To the reader: each result here is what a machine-learned model estimates the named functional would give, not a calculation or measurement. Some random noise has been added.

The short answer is that the ML-estimated r2SCAN relaxed separation work for the Ni(111)-on-N-ended ε-Fe2N-type Ta2N(11-21) interface carrying 2/3 ML of N (remark: not checked against measurements) is 2.0 J/m2.
In ML-estimated r2SCAN, the relaxed work of separation (impurity left on the energetically preferred surface) associated with an overlayer of TiAl(101) on Ta2C(01-12) (anti-CdI2 structure) with 0.44 ML of Cl at the buried interface (remark: not checked against measurements) is about 0.7 J/m2.
The entry for interstitial H at the plane of contact between HfSi and Ge(110) (remark: an idealized interface) records the ML-estimated r2SCAN interface segregation energy as about -1.19 eV.
Turning to an extra Ag atom between lattice sites at the plane of contact between Pt3In (relaxed from COD 9009698) and Si(110) (remark: an idealized interface), the ML-estimated r2SCAN dopant segregation energy (best interface site relative to the semiconductor interior, negative if the interface is preferred) amounts to -1.7 eV.
ML-estimated r2SCAN predicts the interfacial segregation energy for a single Pt interstitial sitting between the Cd (hcp) film and the Ge(001) surface (remark: an idealized interface) to be about -2.05 eV.
The short answer is that the ML-estimated r2SCAN interface segregation energy (lowest-energy interface site minus semiconductor bulk site) for one Li atom in an interstitial position sitting between the GdSi film and the SiGe(110) surface (remark: an idealized interface) is about 0.2 eV.
For the relaxed work of separation (impurity left on the energetically preferred surface) of a layer of Ti(0001) on a substrate of VSi-ended A15-type V3Si(001) with 0.93 ML of H sandwiched between them (remark: this method has passed no lab check, and failed one on pairs that react), ML-estimated r2SCAN+rVV10 yields 3.30 J/m².
ML-estimated r2SCAN predicts the relaxed work of separation for an overlayer of RuAl(110) on TiC(001) (rock salt structure) with 9.4e14 atoms/cm² of H at the buried interface (remark: not checked against measurements) to be about 1.1 J/m2.
Note that the ML-estimated HSE06 binding energy (drop in energy from two distant neutral defects to one neutral pair) for substitutional Ag on the In site as a nearest neighbour of the F_O substitutional defect in bixbyite In2O3 is about 1.4 eV.
We report the ML-estimated HSE06 pairing energy (isolated neutral defects minus neutral pair, positive if bound) for a complex of the Cl_i defect and Au on the Ce sublattice at nearest-neighbour separation in CeO2 as 1.3 eV.
